1. MgCu2-type Rh₂Ba (110): ML-r2SCAN scalar surface stress ½ Tr f (positive if tensile) 0.93 N/m